Learned estimates of DFT results for materials that may not exist (not first-principles results)

Q: What does ML-r²SCAN give for the Ni-Cu-Sn compound NiCu6Sn (No. 146)?
A: The plasma frequency is 5.43 eV.

Q: What does ML-r²SCAN give for CaMnOS (No. 36)?
A: The mean electron mass is 1.09 m_e.